Compound & Functional & Electron barrier height [eV] \\
\hline
Au(111) on a fluorite-type BaF$_2$(110) substrate & ML-r2SCAN+rVV10 with HSE06 band edges & 5.11 \\
K(110) on a Ca-terminated orthorhombic perovskite-type CaSnO$_3$(010) substrate & ML-r2SCAN+rVV10 with HSE06 band edges & 0.13 \\
Ru(0001) on Si2N2O(110) (sinoite structure) & ML-r2SCAN+rVV10 with HSE06 band edges & 4.23 \\
Ni(001) on Ta2O5(111) (B-type pentoxide structure) & ML-r2SCAN+rVV10 with HSE06 band edges & 1.11 \\
TiN(001) on a scheelite-type CaMoO$_4$(112) substrate & ML-r2SCAN+rVV10 with HSE06 band edges & 0.34 \\
Sn(100) on ScN(001) (rock salt structure) & ML-r2SCAN+rVV10 with HSE06 band edges & -0.35 \\
Ta(110) on an ilmenite-type MgTiO$_3$(10$\bar{1}$4) substrate & ML-r2SCAN+rVV10 with HSE06 band edges & 0.83 \\
Tl(0001) on a monoclinic tungsten trioxide-type WO$_3$(010) substrate & ML-r2SCAN+rVV10 with HSE06 band edges & 0.07 \\
Pd(111) on a TiO$_2$(110) (rutile type) substrate & ML-r2SCAN+rVV10 with HSE06 band edges & 0.70 \\
Zr(0001) on a Ca-terminated orthorhombic perovskite-type CaZrO$_3$(010) substrate & ML-r2SCAN+rVV10 with HSE06 band edges & 0.90 \\
Pt3Sn(111) on MgO(110) (rock salt structure) & ML-r2SCAN+rVV10 with HSE06 band edges & 3.46 \\
W(110) on a baryte-type BaSO$_4$(001) substrate & ML-r2SCAN+rVV10 with HSE06 band edges & 3.62 \\